| Crystal | Symmetry | Case | Method | Result |
|---|---|---|---|---|
| CuMnF₄ | P1̄, #2 | (11̄1) slab | ML-r2SCAN+U | filled surface states above valence top 0.166 eV |
| SnCo₉ZnMg₁₁Ge₆ | P1, #1 | - | ML-r2SCAN meta-GGA | resistivity times mean free path 33.6 ×10⁻¹⁶ Ω m² |